Machine-learning estimates, not calculations

estimated HSE06 hybrid DFT run on monoclinic zirconium dioxide, substitutional P on the O site adjacent to a Zr vacancy finished: complex binding energy for P_O[1+] + V_Zr[4-] ⇌ (P_O–V_Zr)[3-] (positive means attraction) = 2.76 eV
ML-predicted HSE06 hybrid DFT run on HfZrO4 (Pc), Mn on Hf's site next to Ti on Zr's site, an ordered alloy finished: complex binding energy for Mn_Hf[2-] + Ti_Zr[1-] ⇌ (Mn_Hf–Ti_Zr)[3-] (positive means attraction) = -0.14 eV
ML-estimated r2SCAN meta-GGA run on Ge (Fd-3m), Se migration by the interstitial mechanism, diamond-cubic, charge 0 finished: migration barrier = 1.2 eV
estimated HSE06 hybrid DFT run on bixbyite In2O3 (Ia-3), Ga on O's site next to interstitial Li finished: complex binding energy for Ga_O[1+] + Liᵢ[1+] ⇌ (Ga_O–Liᵢ)[2+] (positive means attraction) = 0.06 eV